These notes report only estimates from a machine-learned model of what the named methods would give, not calculations or measurements. Some random noise has been added.

This section concerns one As atom in place of a host Si atom located at the Si(110)/Lu (hcp) boundary (remark: an idealized interface), whose segregation energy (best interface site versus semiconductor bulk, negative values favour pile-up) in ML-r2SCAN is -1.59 eV.
For interstitial W at the junction of amorphous Al0.6Ti0.4O1.7 and Si(001) (remark: an idealized interface; a learned potential made the glass), we find the ML-r2SCAN bulk-to-interface segregation energy to be -0.2 eV.
Modelling one As atom in place of a host Ge atom at the junction of Au and Ge(001) (remark: an idealized interface) with ML-r2SCAN, one finds that the bulk-to-interface segregation energy is -0.8 eV.
Evaluating the dopant segregation energy (positive if the dopant prefers the semiconductor interior to every interface site) for As at a site normally held by Si at the plane of contact between Cd and Si(111) (remark: an idealized interface) with ML-r2SCAN gives -0.91 eV.
If ML-r2SCAN is used for one Cu atom in an interstitial position at an interface site in the Sb/SiGe(110) stack (remark: an idealized interface), the resulting segregation energy (minimum dopant energy over interface sites minus its energy within the semiconductor) is -1.3 eV.
Q: What is the ML-r2SCAN segregation energy for C occupying one Si site at the Cd (hcp)/SiGe(110) interface (remark: an idealized interface)? A: -0.4 eV.
For reference, the ML-r2SCAN segregation energy (dopant energy at the best interface site minus that inside the semiconductor) for the Li_i defect at the boundary between Si(110) and a film of HfN (remark: an idealized interface) is -0.81 eV.
Evaluating the segregation energy per atom (most stable interface position minus a position inside the semiconductor) for an interface between amorphous Dy0.9Si0.1O1.55 and SiGe(001) containing a single Ru interstitial (remark: an idealized interface; a learned potential made the glass) with ML-r2SCAN gives about -0.2 eV.
If ML-r2SCAN is used for Al at a site normally held by Si placed at the TiAl3 (D022)-on-Si(001) interface (remark: an idealized interface), the resulting energy of segregation (dopant at the optimal interface site minus dopant in the semiconductor) is about -1.0 eV.
We consider As on the Si sublattice at an interface site in the amorphous Dy0.6Hf0.4O1.7/SiGe3(001) stack (remark: an idealized interface; a learned potential made the glass), for which the ML-r2SCAN segregation energy (final minus initial energy as the dopant leaves the semiconductor interior for the best interface site) is about -1.1 eV.
Note that the ML-r2SCAN segregation energy (negative when the best interface site is more stable than a site inside the semiconductor) for a substitutional Zn atom at the In (body-centred tetragonal)/Si(110) interface (remark: an idealized interface) is -1.5 eV.
Checked the ML-r2SCAN segregation energy for one Al atom in an interstitial position at the interface between alpha-FeSi2 (tetragonal) and SiGe(001) (remark: an idealized interface) and got -2.99 eV.
[ML-r2SCAN] The interface segregation energy for substitutional S sitting between the VRh3 (relaxed from COD 1523066) film and the Ge(001) surface (remark: an idealized interface) is -2.5 eV.
According to ML-r2SCAN, the segregation energy (final minus initial energy as the dopant leaves the semiconductor interior for the best interface site) for a single Cl interstitial at the Ge(110) face beneath a layer of Re (remark: an idealized interface) equals -3.2 eV.
The table lists the ML-r2SCAN segregation energy (dopant energy at the best interface site minus that inside the semiconductor) for substitutional P on the Si site placed at the Ta5B6-on-Si(110) interface (remark: an idealized interface) as about -1.3 eV.
For the segregation energy (dopant energy at the best interface site minus that inside the semiconductor) of the Au interstitial at the interface that SiGe(001) forms with LaSi2 (remark: an idealized interface), ML-r2SCAN yields -3.41 eV.
